# Machine-learning estimates (not calculations)

[ML-r²SCAN+rVV10] O5V2 (#14): m_e* = 1.68 m0
[ML-r²SCAN+U] Pb3CrO6 (P21/c): m_e* = 3.5 m0